This document contains no calculations or measurements, only machine-learned estimates of what each named method would give. Some random noise has been added.

Estimated r2SCAN+rVV10 | Sb(0001)/TaN-terminated Ta2N(-12-11) with 1.86 ML of H between film and substrate (remark: this method has passed no lab check, and failed one on pairs that react) | relaxed work of separation | 0.4 J m⁻²
Estimated r2SCAN+rVV10 | Rh(111) on Sr-terminated SrHfO3(101) with B at 0.81 monolayer coverage between them (remark: this method failed a lab check: a work of adhesion's change between two substrates) | work of separation after relaxation | 2.2 J m⁻²
Estimated r2SCAN+rVV10 film-substrate work of separation (including relaxation, with the impurity remaining on the surface where it is more stable) for a film of TiN(001) on Ti-terminated TiB2(0001) with C at a dose of 8.4e14 cm^-2 at the interface (remark: this method has passed no lab check, and failed one on pairs that react): 1.86 J m⁻².
Estimated r²SCAN | the In(101)/N-terminated Ta2N(-12-11) interface with H at a dose of 1.4e15 cm^-2 (remark: not checked against measurements) | work of separation after relaxation | about 0.4 J m⁻²
Entry for Cr(110) in contact with rock salt-type TaN(001) across an interface containing Ti at 5.2 atoms per nm² (remark: this method has passed no lab check, and failed one on pairs that react): estimated r2SCAN+rVV10 film-substrate work of separation (including relaxation, with the impurity remaining on the surface where it is more stable) = about 2.81 J m⁻².
Q: What is the estimated r²SCAN relaxed work of separation (impurity left on the energetically preferred surface) for Sn(100) in contact with C-terminated WC(0001) across an interface containing 1.0e15 atoms/cm² of Si (remark: not checked against measurements)? A: about 1.43 J m⁻².
Estimated r2SCAN+rVV10 work of separation for TiN(001) on rutile-type TiO2(100) with 9.9e14 atoms/cm² of Mn trapped beneath the film (remark: this method failed a lab check: a work of adhesion's change between two substrates): 1.94 J m⁻².
The estimated r2SCAN+rVV10 value of the interfacial work of separation for Cu3Au(111) in contact with CaF2(111) across an interface containing 6.7e14 Cl atoms per square centimetre (remark: this method failed a lab check: a work of adhesion's change between two substrates) is about 0.4 J m⁻².
The impurity-modified work of separation that estimated r²SCAN assigns to the Co(0001)/corundum-type In2O3(11-20) stack with a sheet density of 4.4e14 O atoms per cm² between the layers (remark: not checked against measurements) is about 1.28 J m⁻².
